Estimates from a network trained on simulations (not simulated directly):

monolayer arsenene on a PdBi2 electrode by ML-r2SCAN+rVV10 with HSE06 band edges (remark: this method failed a lab check) => electron injection barrier 0.5 eV
I-42d copper gallium sulfide (110) contacted by Fm-3m protactinium nitride (111) by ML-r2SCAN+rVV10 with HSE06 band edges (remark: this method failed a lab check) => electron injection barrier 0.8 eV
interface between Pt3Co and a-HfSiO4 by ML-DFT-r2SCAN (remark: a learned potential made the glass; this method failed a lab check) => effective gate work function φ_m,eff 5.3 eV
In0.625Al0.375As0.8125P0.1875/Cd0.3125Mg0.6875S0.3125Se0.6875 heterojunction, (001) orientation, at the in-plane lattice constant of InP by ML-HSE06 + spin-orbit coupling (remark: this method failed a lab check) => valence band offset (first layer relative to the second layer) 1.4 eV
trigonal Ga6Fe4Ge2O19 (P-3c1) by ML-r2SCAN, quasi-harmonic to first order => mean linear thermal expansion coefficient at 300 K from r2SCAN 7 10⁻⁶/K
monoclinic Ra(NH3)2F2 (P21/c) by ML-r2SCAN+rVV10 => estimated band gap 5.5 eV
orthorhombic ScCo2GaC (Cmcm), (100) facet by ML-r2SCAN+rVV10 => E_vac − E_F 4.3 eV
trigonal W6PoSe6S5 (P31m), (10-10) facet, from the bulk band edges by ML-r2SCAN+rVV10 => ionization potential 5.0 eV
film of titanium aluminide (101) on lithium chloride (001) (rock salt structure) by ML-r2SCAN+rVV10 with HSE06 band edges => electron injection barrier 3.3 eV
4H silicon carbide (11-20) deposited on Pmmn copper germanide (100) by ML-r2SCAN+rVV10 (remark: this method failed a lab check) => interfacial work of separation 2.5 J/m^2
Ga–Ge–As–Se–S glass (8 at.% Ga, 7 at.% Ge, 32 at.% As, 24 at.% Se and 29 at.% S) by ML-DFT-HSE06 (remark: a learned potential made the glass) => estimated bandgap without tail states 2.3 eV
Be3PdTe4 (P-4m2) by ML-r2SCAN+rVV10 => G 26 GPa